At the ML-r²SCAN+rVV10 on a learned potential's paths level, interstitial Cu (Cuᵢ) diffusion in PbCu₂SiSe₄ (space group P3₁21) (ion charge: 2, path: the easiest) shows a barrier height for migration of 0.21 eV.

At the ML-r²SCAN on a learned potential's paths level, N migration by the vacancy mechanism in SrLa3Hf4N6 (space group C2/m) (path: the easiest) shows a barrier height for migration of 2.53 eV.

According to ML-HSE06 on a learned potential's paths, O migration by the vacancy mechanism in CuO (space group Fm-3m) (charge: -2, path: the easiest) has a barrier height for migration of 1.37 eV.

At the ML-r²SCAN+rVV10 on a learned potential's paths level, migration of the O vacancy in Bi₂OS₂ (space group P4/nmm) (ion charge: -2, path: the easiest) shows a barrier height for migration of 0.47 eV.

According to ML-r²SCAN on a learned potential's paths, interstitial C (Cᵢ) diffusion in Y₃PtC (space group Cmcm) (path: the easiest) has a barrier height for migration of 1.01 eV.

According to ML-r²SCAN on a learned potential's paths, interstitial Cr (Crᵢ) diffusion in Cr₇Pd (space group Fm3̄m) (path: the easiest) has a barrier height for migration of 0.48 eV.

At the ML-HSE06 on a learned potential's paths level, interstitial Ni (Niᵢ) diffusion in NiNbO₄ (space group C2/m) (ion charge: 3, path: the easiest) shows a barrier height for migration of 0.72 eV.

According to ML-r²SCAN on a learned potential's paths, Hf migration by the vacancy mechanism in Hf3Co (space group Pm-3m) (path: the easiest) has a barrier height for migration of 0.69 eV.

At the ML-HSE06 on a learned potential's paths level, Ga migration by the vacancy mechanism in Gd8AgGa7O24 (space group P-1) (charge: 3, path: the easiest) shows a barrier height for migration of 1.93 eV.

At the ML-r²SCAN on a learned potential's paths level, interstitial Ti (Tiᵢ) diffusion in titanium silicon carbide MAX phase (path: the easiest) shows a barrier height for migration of 1.49 eV.

At the ML-HSE06 on a learned potential's paths level, migration of the Al vacancy in cuprous aluminate (space group P6₃/mmc) (ion charge: 2, path: the easiest) shows a barrier height for migration of 1.96 eV.

At the ML-r²SCAN+rVV10 on a learned potential's paths level, migration of the Mg vacancy in magnesium selenide (space group Fm3̄m) (ion charge: 2, path: the easiest) shows a barrier height for migration of 1.04 eV.

According to ML-r²SCAN on a learned potential's paths, migration of the C vacancy in CrFe₂SnC (space group P4/mmm) (path: the easiest) has a barrier height for migration of 2.69 eV.

According to ML-r²SCAN+rVV10 on a learned potential's paths, migration of the Se vacancy in cadmium selenide (space group F4̄3m) (path: the easiest) has a barrier height for migration of 1.14 eV.

According to ML-r²SCAN on a learned potential's paths, Zn migration by the vacancy mechanism in Hf3Zn3N (space group Fd-3m) (path: the easiest) has a barrier height for migration of 0.78 eV.

According to ML-r²SCAN on a learned potential's paths, migration of the Cu vacancy in Cu₆TiO₈ (space group P4̄2m) (ion charge: 2, path: the easiest) has a barrier height for migration of 0.88 eV.